formula; method; remark; mass density [g/cm³]
amorphous Ga68Fe26B6; ML-DFT-r2SCAN; a learned potential made the glass; 6.82
amorphous Ge0.38As0.15Se0.47; ML-r²SCAN+rVV10; a learned potential made the glass; 4.62
amorphous Zn60Zr40 oxide; ML-r²SCAN+rVV10; a learned potential made the glass; 5.54
amorphous Si0.76Ge0.24O2; ML-r²SCAN+rVV10; a learned potential made the glass; 2.57
amorphous Bi0.36Al0.21Se0.43; ML-r²SCAN+rVV10; a learned potential made the glass; 5.65
amorphous Fe0.8Ni0.09B0.11; ML-DFT-r2SCAN; a learned potential made the glass; 7.60
amorphous Ca0.63Lu0.24Cu0.13; ML-DFT-r2SCAN; a learned potential made the glass; 3.51
amorphous HfAlOxNy (Hf:Al = 53:47, O:N = 79:21); ML-r²SCAN+rVV10; a learned potential made the glass; 7.19